According to ML-r2SCAN+rVV10, tetragonal Na6TiBe2V2Ge2Se14 in I-4, tetragonal has a cohesive energy of 3.75 eV/atom. At the ML-r2SCAN meta-GGA level, Zr4VBe4Ge4 in I4/m shows a cohesive energy of 5.03 eV/atom. At the ML-r2SCAN+rVV10 level, triclinic Si15RhSe24 in P1, triclinic shows a cohesive energy of 3.97 eV/atom. At the ML-r2SCAN meta-GGA level, HfSiGe3BPt12 in R-3m shows a cohesive energy of 5.97 eV/atom. At the ML-r2SCAN meta-GGA level, tetragonal Mg4AuGa in P4/mmm, tetragonal shows a cohesive energy of 2.45 eV/atom. According to ML-r2SCAN meta-GGA, triclinic PdGa2O5 in P-1, triclinic has a cohesive energy of 4.43 eV/atom. According to ML-r2SCAN+rVV10, triclinic C24H20Mo2O10 in P1, triclinic has a cohesive energy of 5.22 eV/atom. At the ML-r2SCAN+rVV10 level, rhombohedral Rb7BaHCl8 in R3c, rhombohedral shows a cohesive energy of 3.38 eV/atom. At the ML-r2SCAN meta-GGA level, CaYZn2 in P4/mmm shows a cohesive energy of 2.61 eV/atom. At the ML-r2SCAN+rVV10 level, orthorhombic HgCd2Te2Se in Imm2, orthorhombic shows a cohesive energy of 2.27 eV/atom. According to ML-r2SCAN meta-GGA, tetragonal Hf5Mn4Se in P4/mmm, tetragonal has a cohesive energy of 5.02 eV/atom. At the ML-r2SCAN meta-GGA level, monoclinic Na2ScOsO6 in C2/m, monoclinic shows a cohesive energy of 5.16 eV/atom. At the ML-r2SCAN meta-GGA level, BaNaFeO3 in Pmm2 shows a cohesive energy of 4.85 eV/atom. According to ML-r2SCAN+rVV10, C13H14AgBrN2O4S2 in P-1 has a cohesive energy of 4.63 eV/atom. At the ML-r2SCAN+rVV10 level, Ba5Ge3O in P4/ncc shows a cohesive energy of 4.04 eV/atom. At the ML-r2SCAN+rVV10 level, monoclinic Bi2BaO4 in C2/m, monoclinic shows a cohesive energy of 4.57 eV/atom. At the ML-r2SCAN meta-GGA level, hexagonal BaBe3O4 in P-62c, hexagonal shows a cohesive energy of 6.06 eV/atom. At the ML-r2SCAN+rVV10 level, triclinic CaCu2SiSe4 in P-1, triclinic shows a cohesive energy of 4.07 eV/atom. According to ML-r2SCAN meta-GGA, hexagonal CaPd3Ag2 in P6_3/mcm, hexagonal has a cohesive energy of 3.68 eV/atom. At the ML-r2SCAN meta-GGA level, orthorhombic La4Nb2V10Ga2Ni in Cmcm, orthorhombic shows a cohesive energy of 4.64 eV/atom. According to ML-r2SCAN+rVV10, orthorhombic Sr2ScAlSe5 in Cmc2_1, orthorhombic has a cohesive energy of 4.74 eV/atom. At the ML-r2SCAN meta-GGA level, orthorhombic La3Cu2Zn2Si4 in Immm, orthorhombic shows a cohesive energy of 4.39 eV/atom. At the ML-r2SCAN+rVV10 level, Ti2Fe2Co2GaAl in P-4m2 shows a cohesive energy of 5.01 eV/atom. According to ML-r2SCAN+rVV10, rhombohedral CuBi2Te4 in R-3m, rhombohedral has a cohesive energy of 2.87 eV/atom.